Values estimated by a neural network for known or invented materials.

ML-r2SCAN+rVV10 gives a bilayer of Bi3O4 (remark: this method failed a lab check) a work of separation of 0.402 J/m².

ML-r2SCAN+rVV10 gives a bilayer of NiBr2 (remark: this method failed a lab check) a work of separation of 0.220 J/m².